ML estimates (not calculations).

At the ML-r²SCAN level, Pt2AlZr (P4/mmm) shows a real dielectric function ε1(633 nm) of -2.2.
At the ML-HSE06+SOC level, the AlP/AlxGa1−xP (x = 0.625) heterojunction grown on GaAs(001) shows an estimated band gap Eg of Al0.625Ga0.375P of 1.79 eV.
At the ML-r²SCAN level, YGa2Ge3Bi6 (C2) shows a ρλ product along the least favorable axis of 43.3 ×10⁻¹⁶ Ω m².
According to ML-r2SCAN+rVV10, GaCa8N4 (R-3m) has a solar energy absorption of an opaque layer of 70.0 %.
According to ML-r²SCAN, Ag2Pt2Y7 (Imm2) has an estimated band gap including spin-orbit coupling of 0.00 eV.
According to ML-r2SCAN shifted to the HSE06 gap, CaPu2H8 (C2/m) has a lowest photon energy with direct absorption coefficient α_dir ≥ 1 μm⁻¹ of 2.25 eV.
At the ML-r2SCAN+SOC level, Zr7Rb20H7I40 (Cm) shows a spin splitting ΔCB of 0.2 meV.
At the ML-r²SCAN level, Rb3BO3 (P213) shows an unsigned hydrostatic piezo coefficient dh of 0.00 pC/N.
According to ML-r²SCAN, NdY2BiO6 (C2/c) (remark: 4f levels left out) has an estimated V(∂Eg^dir/∂V) of 0.35 eV.
At the ML-r2SCAN+rVV10 level, PdCu2GeSe4 (Imm2) shows a wavelength of the reflectance dip of 534 nm.
According to ML-r²SCAN, In2ScSe4 (F222) has a zero-point energy of 23.7 meV per atom.
According to ML-r²SCAN, Ga2Ca3Sb3 (Cmcm) has a reflectance at a wavelength of 650 nm of 43.2 %.